Rough figures, taken from calculations and perturbed at random.

Based on approximate hybrid DFT (HSE06), the binding energy E_b for P_Si^{+} + V_Zr^{2-} -> (P_Si–V_Zr)^{-} (isolated defects minus complex) for the P_Si–V_Zr center in zircon (ZrSiO4) (remark: P_Si–v_Zr can rearrange into a lower defect) is estimated at about 1.2 eV.
Entry for the N_S–Re_W center in 2H-tungsten disulphide (P63/mmc, No. 194) (remark: the donor level of Re_W is probably too deep): approximate hybrid DFT (HSE06) binding energy E_b for n-type limit, E_F = E_c (isolated defects minus complex) = -0.04 eV.
As for the C_B–C_B center in h-boron nitride (P63/mmc, No. 194), the binding energy E_b for C_B^{+} + C_B^{+} -> (C_B–C_B)^{2+} (isolated defects minus complex) with approximate PBE0 comes out at about -1.34 eV.
For the binding energy E_b for F_O^{+} + P_Si^{+} -> (F_O–P_Si)^{2+} (isolated defects minus complex) of F on O's site next to P on Si's site in Si2N2O (Cmc21), approximate PBE0 yields -1.06 eV.
The entry for Al on Y's site next to Al on Y's site in cubic Y2O3 (Ia-3) records the approximate DFT (r2SCAN) binding energy E_b for Al_Y^{0} + Al_Y^{0} -> (Al_Y–Al_Y)^{0} (isolated defects minus complex) as 0.37 eV.
The approximate hybrid DFT (HSE06) data give the binding energy E_b for La_Hf^{+} + Sc_Hf^{0} -> (La_Hf–Sc_Hf)^{+} (isolated defects minus complex) for the La_Hf–Sc_Hf center in ordered Hf0.5Zr0.5O2 (Pc, No. 7, an ordered alloy) (remark: the host may rearrange around La_Hf–Sc_Hf(+1); the host may rearrange around La_Hf(+1)) as 1.12 eV.
What does approximate hybrid DFT (HSE06) give for the binding energy E_b for Y_Hf^{0} + H_i^{+} -> (Y_Hf–H_i)^{+} (isolated defects minus complex) of the Y_Hf–H_i center in m-hafnium dioxide? about 0.2 eV.
For the binding energy E_b for Mg_Zr^{2-} + H_i^{+} -> (Mg_Zr–H_i)^{-} (isolated defects minus complex) for Mg on Zr's site next to interstitial H in monoclinic ZrO2 (P21/c), the approximate PBE0 value is 0.5 eV.
Turning to Sr on Zr's site next to interstitial F in monoclinic ZrO2 (P21/c) (remark: Sr_Zr–F_i can rearrange into a lower defect; F_i can rearrange into a lower defect), the approximate DFT (r2SCAN) binding energy E_b for Sr_Zr^{2-} + F_i^{-} -> (Sr_Zr–F_i)^{3-} (isolated defects minus complex) amounts to 0.68 eV.
In the case of the V_Ge–H_i center in germanium, the binding energy E_b for V_Ge^{2-} + H_i^{-} -> (V_Ge–H_i)^{3-} (isolated defects minus complex) from approximate DFT (r2SCAN) is about 1.88 eV.
If you need the binding energy E_b for p-type limit, E_F = E_v (isolated defects minus complex) for the Te_As–Te_As center in aluminum arsenide, approximate hybrid DFT (HSE06) gives about -0.26 eV.
Approximate hybrid DFT (HSE06) binding energy E_b for E_F = E_v + E_g/2 (isolated defects minus complex) for the Li_Zn–Mg_Zn center in zinc(II) oxide (remark: Li_Zn probably holds its hole too weakly here): 0.2 eV.
If approximate PBE0 is used for the Si_Hf–V_O center in hafnium dioxide (Pca21, No. 29), the resulting binding energy E_b for Si_Hf^{0} + V_O^{2+} -> (Si_Hf–V_O)^{2+} (isolated defects minus complex) is about 1.33 eV.
